| compound | space group | theory | interband ε2 (1 eV) |
|---|---|---|---|
| Ti2Co3ReMo6W8 | P-4m2, tetragonal | ML-r2SCAN meta-GGA | 55.0 |